| Compound | Symmetry | System | Method | Remark | VBM depth below vacuum [eV] |
|---|---|---|---|---|---|
| SnGe₂N₄ | R3̄, #148 | (011̄2) surface plane | ML-r²SCAN | - | 5.43 |
| Ac2H2TeSe | P-3m1 | (21-30) surface | ML-r2SCAN+rVV10 | - | 4.86 |
| Al₃SbSe₃ | Cmc2₁, #36 | (100) surface plane | ML-r²SCAN | - | 5.72 |
| Mg3(NdO3)2 | R-3c | (01-12) surface | ML-r²SCAN | 4f levels left out | 4.75 |
| Ba₈MnFe₃Br₁₈F₆ | P2₁, #4 | (101̄) surface plane | ML-r2SCAN+U | - | 5.35 |
| LuGaTeS₂ | Cmc2₁, #36 | (010) surface plane | ML-r²SCAN | - | 6.15 |
| CuVO3 | C2/m | (010) surface | ML-r2SCAN+U | - | 6.04 |
| CsRbTa2O4F4 | P1 | (-312) surface | ML-r²SCAN | - | 6.06 |
| SrIn₄S₇ | Pmn2₁, #31 | (100) surface plane | ML-r²SCAN | - | 5.70 |
| SnV(PO4)3 | R-3 | (0001) surface | ML-r²SCAN | - | 8.43 |
| InBiO₃ | P2₁/c, #14 | (100) surface plane | ML-r²SCAN | - | 5.52 |
| Ru₇Au₂I₁₄ | P3̄, #147 | (0001) surface plane | ML-r2SCAN+U+rVV10 | - | 5.24 |
| Zn₂Sc₂O₅ | Pnma, #62 | (001) surface plane | ML-r2SCAN+rVV10 | - | 6.07 |
| BiSiO₃ | Pna2₁, #33 | (110) surface plane | ML-r2SCAN+U | - | 5.18 |
| Hf₃O₄Te₂ | I4/mmm, #139 | (100) surface plane | ML-r²SCAN | - | 4.77 |
| PbTiO₄ | I4̄, #82 | (100) surface plane | ML-r²SCAN | - | 8.07 |
| BaTiSi2O7 | P4/mbm | (201) surface | ML-r2SCAN+rVV10 | - | 6.38 |
| Ni₆OF₁₁ | Cc, #9 | (010) surface plane | ML-r2SCAN+U+rVV10 | - | 6.84 |
| Be₂SnSiN₄ | Pc, #7 | (212̄) surface plane | ML-r²SCAN | - | 5.41 |
| BaSrSiO4 | P21/m | (10-1) surface | ML-r²SCAN | - | 4.28 |
| Cu₅SiAsS₇ | P2₁, #4 | (201̄) surface plane | ML-r2SCAN+rVV10 | - | 5.19 |
| GaP3N6 | P21/m | (201) surface | ML-r2SCAN+rVV10 | - | 6.28 |
| TiPoO4 | P21212 | (001) surface | ML-r²SCAN | - | 6.46 |
| AgZnFeSe₃ | Cm, #8 | (010) surface plane | ML-r²SCAN | - | 5.81 |